Estimated by a model fitted to DFT

estimated r2SCAN+rVV10 predicts that Im-3m Nb(110) on I4/mcm Zr2Ni(211) has a work of separation of 4.01 J/m². estimated r2SCAN+rVV10 predicts that the Gd2BiO2 (001) (I4/mmm)/Pt3Ge (101) (I4/mcm) interface has a work of separation of 3.09 J/m². estimated r2SCAN+rVV10 predicts that Fm-3m Al(111) on P63/mmc Li3P(10-10) (remark: this method failed a lab check: work of separation) has a work of separation of 0.66 J/m². estimated r2SCAN+rVV10 predicts that the PtS2 (0001) (P-3m1)/NaF (100) (Fm-3m) interface has a work of separation of 0.28 J/m². estimated r2SCAN+rVV10 predicts that P6/mmm NbAu2(10-10) on P-3m1 CaZn2P2(10-11) (remark: this method failed a lab check: work of separation) has a work of separation of 2.36 J/m². estimated r2SCAN+rVV10 predicts that the Fe3Al (110) (Fm-3m)/SrTl (111) (Pm-3m) interface has a work of separation of 1.86 J/m². estimated r2SCAN+rVV10 predicts that the Zr5Al3C (10-10) (P63/mcm)/K2HgO2 (001) (I4/mmm) interface (remark: this method failed a lab check: work of separation) has a work of separation of 0.46 J/m². estimated r2SCAN+rVV10 gives the Co2MnGa (100) (Fm-3m)/VNi3 (001) (I4/mmm) interface a work of separation of 5.29 J/m². estimated r2SCAN+rVV10 gives Im-3m Na(100) on P-3m1 MgAl2C2(0001) (remark: this method failed a lab check: work of separation) a work of separation of 0.45 J/m². estimated r2SCAN+rVV10 gives the ZrTe2 (0001) (P-3m1)/Ni3Sn4 (20-1) (C2/m) interface a work of separation of 0.72 J/m². estimated r2SCAN+rVV10 gives the Be (10-10) (P63/mmc)/Al4CO4 (010) (Cmc21) interface (remark: this method failed a lab check: work of separation) a work of separation of 1.19 J/m². estimated r2SCAN+rVV10 predicts that the IrO2 (100) (P42/mnm)/Mg3Sb2 (10-11) (P-3m1) interface (remark: this method failed a lab check: work of separation) has a work of separation of 2.24 J/m². estimated r2SCAN+rVV10 gives I41md TaAs(103) on I-42d CuGaSe2(110) (remark: this method failed a lab check: work of separation) a work of separation of 0.6 J/m². estimated r2SCAN+rVV10 gives the Mg3Sb2 (0001) (P-3m1)/AlAs (111)A (F-43m) interface a work of separation of 1.1 J/m². estimated r2SCAN+rVV10 predicts that the Ti2GaN (10-11) (P63/mmc)/Pt (100) (Fm-3m) interface has a work of separation of 4.61 J/m². estimated r2SCAN+rVV10 gives the CeO2 (111) (Fm-3m)/Sc2O3 (110) (Ia-3) interface a work of separation of 1.13 J/m². estimated r2SCAN+rVV10 gives Cu(111) on C(001) (diamond structure) (remark: this method failed its lab check) a work of separation of 2.69 J/m². estimated r2SCAN+rVV10 gives Fm-3m Pt(100) on Pm-3m NbIr3(111) a work of separation of 5.04 J/m². estimated r2SCAN+rVV10 gives the Co (111) (Fm-3m)/Ti2AlC (0001) (P63/mmc) interface a work of separation of 4.83 J/m². estimated r2SCAN+rVV10 predicts that Ni(001) on Mo2C(111) (ζ-Fe2N structure) (remark: this method has passed no lab check, and failed one on pairs that react) has a work of separation of 3.91 J/m². estimated r2SCAN+rVV10 predicts that the YGa2 (0001) (P6/mmm)/YN (100) (Fm-3m) interface (remark: this method failed a lab check: work of separation) has a work of separation of 1.49 J/m². estimated r2SCAN+rVV10 predicts that the MoO2 (101) (P42/mnm)/Hf3Te2 (001) (I4/mmm) interface has a work of separation of 0.62 J/m². estimated r2SCAN+rVV10 predicts that the Tm (10-11) (P63/mmc)/Ni3Sn4 (100) (C2/m) interface has a work of separation of 3.38 J/m². estimated r2SCAN+rVV10 predicts that the Yb (100) (Fm-3m)/Hf5Te4 (110) (I4/m) interface has a work of separation of 1.32 J/m².